Estimates, from a fitted model

Each compound, then its ML-estimated ΔH_f [eV per atom]
Tl₂Se₃ (dithallium triselenide) -0.23
MgGa₂Cu -0.19
Tm₃As -0.9
Ho₆Ag₂TeO₁₃ -3.0
LiNdF₄ -4.0
SrMgAs₃O₂N₅ -0.80
Al4Ru3 -0.70
SrTeH₂O₅ -1.8